At the ML-r²SCAN with HSE06 band edges level, the TaPd2–ZnSe(001) interface (remark: this method failed a lab check) shows an n-type Schottky barrier of 1.2 eV.
At the ML-r²SCAN with HSE06 band edges level, the TaIr–InGaP2(110) interface (remark: this method failed a lab check) shows an n-type Schottky barrier of 0.7 eV.
At the ML-r²SCAN with HSE06 band edges level, the Ta2Co–Ge(001) interface (remark: this method failed a lab check) shows an n-type Schottky barrier of 0.6 eV.
At the ML-r²SCAN with HSE06 band edges level, YCu2 on GaAs(001) (remark: this method failed a lab check) shows an n-type Schottky barrier of 0.3 eV.
According to ML-r²SCAN with HSE06 band edges, the Nb3Ga–GaN(0001) interface (remark: this method failed a lab check) has an n-type Schottky barrier of 0.7 eV.
At the ML-r²SCAN with HSE06 band edges level, the IrGa–Si(111) interface, with Sc segregation (remark: this method failed a lab check) shows an n-type Schottky barrier of 0.5 eV.
At the ML-r²SCAN with HSE06 band edges level, the YIr–InGaAs2(110) interface (remark: this method failed a lab check) shows an n-type Schottky barrier of -0.2 eV.
According to ML-r²SCAN with HSE06 band edges, the Ni5Ga3–BeTe(110) interface (remark: this method failed a lab check) has an n-type Schottky barrier of 1.7 eV.